Estimates for ideal, clean interfaces

Q: What does ML-estimated r2SCAN+rVV10 give for R-3m PdCoO2(01-12) on Pbcn W2C(010)?
A: The work of separation is 3.4 J m-2.